Output of a DFT surrogate for possibly hypothetical materials (not first-principles results):

Compound & Functional & Unrelaxed work of separation [J/m²] \\
\hline
monolayer WSi$_{2}$N$_{4}$ supported on W(111) & ML-r²SCAN+rVV10 & 0.5 \\